formula & theory & interfacial energy [J m-2] \\
\hline
Pd2B/AlSb(110) contact & ML-r2SCAN meta-GGA & -0.03 \\